HfW2/AlN(10-10) Schottky junction | ML-r²SCAN with HSE06 band edges (remark: this method failed a lab check) | barrier height ΦBn: 2.66 eV
Zr3InAs2N3 in P4/mmm | ML-r²SCAN | predicted E_gap: 0.00 eV
InAl4As5 in I-4 | ML-r²SCAN+rVV10 | r2SCAN-BTE orientationally averaged lattice thermal conductivity at 300 K in the isotopically pure limit: 25.8 W/m·K
Au2RuTe3 in Pm | ML-r²SCAN+rVV10 | E_form: -0.09 eV/atom